# Machine-learning estimates for possibly hypothetical materials (not calculations)

Compound, Space group, Theory, Remark, Result
amorphous Zr71Al19Hf10 oxynitride with 50% N, -, ML-r2SCAN with HSE06's shift, a learned potential made the glass; this method failed a lab check, predicted Tauc gap 3.14 eV
(100) ordered GeTe0.4S1.6 surface, #82, ML-r²SCAN, -, ionization potential 5.84 eV